# Surrogate-model predictions for materials that may not exist (not simulated directly)

We ran ML-r²SCAN+rVV10 on KLi2NbS4 (#160) and found that its bulk modulus is 22.8 GPa. When AgCo5Se8 (#8) is calculated with ML-HSE06, the estimated band gap is 0.00 eV. We ran ML-r²SCAN+rVV10 with HSE06 band edges on P63mc Ru7B3(10-10) on Fm-3m NiO(100) (remark: this method failed a lab check) and found that its electron barrier is 2.54 eV. We ran ML-r²SCAN+rVV10 on Cs2AuI (#225) and found that its bulk modulus is 13.6 GPa. We ran ML-HSE06 on Pt2Hf (#129) and found that its estimated band gap is 0.00 eV. We ran ML-r²SCAN+rVV10 on cubic Ge(110) with a cubic KMgF3(110) overlayer, coincidence cell 2 (remark: this method failed a lab check) and found that its work of separation is 0.64 J/m². When La8Co3CuSb2Pt (#2) is calculated with ML-r2SCAN, the resistivity at 300 K is 154 μΩ cm. We ran an ML model of a dielectric-dependent hybrid + spin-orbit coupling on LaGaO3/KxAg1−xTaO3 (x = 0.5) (substrate: SrZr0.25Sn0.75O3(001)) (remark: this method failed a lab check) and found that its electron barrier from the first layer into the second is -1.62 eV. When MgSe/In0.5Al0.5As0.75P0.25 (substrate: MgSe(110)) is calculated with ML-HSE06 + spin-orbit coupling (remark: this method failed a lab check), the hole barrier from the first layer into the second is -1.67 eV. When Cu(111)/Ni2Si(100) is calculated with ML-r²SCAN+rVV10 (remark: this method failed a lab check), the work of separation is 3.25 J/m². When the (211) Sr3BiO surface (#221) is calculated with ML-r2SCAN, the surface energy is 0.37 J/m². When ruthenium dissolved at low concentration in zirconium (#229) is calculated with ML-r2SCAN, the heat of solution from its element is -0.19 eV. When the orthorhombic YCrO3(110)/SnSe(100) [Pnma] interface, coincidence cell 2 is calculated with ML-r²SCAN+rVV10 with HSE06 band edges, the valence offset (film less substrate) is -1.98 eV. When the (Bi_P + P_Bi) defect complex in K3Bi(PO4)2 (#11) (charge: 0) is calculated with ML-r2SCAN, the energy to exchange two nearby atoms is 3.17 eV. When Mo(110) on Pt-ended PtCoO2(0001) (delafossite structure) is calculated with ML-r²SCAN+rVV10 (remark: this method failed a lab check), the work of separation is 6.32 J/m². We ran ML-r²SCAN+rVV10 on Ga3Te2Se2 (#215) and found that its energy of formation is -0.41 eV per atom. We ran ML-r²SCAN+rVV10 on TiN(001)/NaCl(110) (remark: this method failed a lab check) and found that its work of separation is 0.42 J/m². When Ag2ZnSiTe4 (#82) is calculated with ML-r2SCAN, the static permittivity is 11.2. We ran ML-r²SCAN+rVV10 with HSE06 band edges on AgMg(110)/ZrSiO4(100) and found that its electron barrier is 1.40 eV. When ErRu2Si2 (I4/mmm) is calculated with ML-r2SCAN (remark: 4f levels left out), the estimated band gap is 0.00 eV. We ran ML-r²SCANh on magnesium chromate(VI) (#12) (remark: without LO-TO splitting) and found that its top optical phonon is 1061 cm⁻¹. We ran ML-r²SCAN+rVV10 on 1L SnS supported on TiN(110) and found that its unrelaxed work of separation is 3.32 J/m². We ran an ML model of a dielectric-dependent hybrid + spin-orbit coupling on BaTiO3/AgSbO3 on SrTiO3(001) (remark: this method failed a lab check) and found that its electron barrier from the first layer into the second is -1.94 eV. We ran ML-r²SCAN+rVV10 on the (30-1) Ca2LaAgSe4 surface (#10) and found that its surface energy is 0.56 J/m². We ran ML-r²SCAN with HSE06 band edges on a H interstitial (H_i) in C15H16O4 (#4) (remark: further charges may be stable) and found that its transition level above valence band (0/-1) is 3.08 eV. We ran ML-r2SCAN on Sb2Mo3O12 (#32) and found that its shear modulus is 18.4 GPa. When Ca2MgScRh (#123) is calculated with ML-r2SCAN, the plasma frequency is 3.53 eV. When the (101) surface of Al7RuSi16 (I4/mmm) is calculated with ML-r2SCAN, the surface energy is 1.08 J/m². When the (001) Cs2CdSnTe4 surface (#15) is calculated with ML-r²SCAN+rVV10, the ionization potential is 4.45 eV. When Zn15Ga2SnGeSeS16 (P-1) is calculated with ML-r2SCAN, the mean lattice thermal conductivity with one isotope of each element at 300 K by the Boltzmann equation in r2SCAN is 3.16 W/(m K). We ran ML-r2SCAN on Y2Ni4PdSi3 (#164) and found that its plasma frequency is 4.52 eV. We ran ML-r2SCAN on crystalline ZrMo on an a-ZrO2 substrate, interfacial oxygen 2 nm⁻² (remark: a learned potential made the glass) and found that its unrelaxed work of separation is 3.93 J/m².